Estimates, from a fitted model

Table. ML-estimated photoelectric work function [eV].
RbFe2P2 = 1.36
Mg0.7Cd0.3S = 4.93
La0.18Sr0.82B6 = 2.73
Sn0.85Pt0.15O = 4.84
NdAgMo4O14 = 5.30
Rh0.03Te0.97 = 4.96
PbBi1.5Sb0.5Te4 = 5.12
Ti1.015S1.4O0.6 = 5.37
Ga4 Se3 = 4.58
Ni1 O2 S1 = 5.57
Zn1.5Sn0.5N2 = 4.76
Zr4N3 = 3.10
Nd0.17Ho0.83B6 = 3.92
Co0.15Hf0.85C0.91 = 3.72
Nb3.46Ge0.54 = 4.19
Bi0.7Sb0.3 = 4.39
Cu3 Pr1 Sb10 Y3 = 4.32
Ti0.2Nb0.8C0.96 = 3.89
Gd1 La2 Mg1 Na1 O6 = 3.60
C1 Re1 = 5.30
Rh0.8Ir0.2 = 5.29
Er0.25Gd0.75 = 3.15
VP5 = 5.07
Co3Pd = 4.75
Zn13Pd0.9Ni0.1 = 4.31
Bi2 O4 Zn1 [P4/ncc, No. 130] = 5.15
Eu0.68Ca0.32B6 = 3.39
Ba1 O1 Sr3 = 2.62
Lu0.94Ce0.06 [P63/mmc, No. 194] = 3.24
Bi2 Rh1 Zr6 = 3.84
Ga4 Sb2 Se3 Te6 = 5.01
YbCu4 = 3.64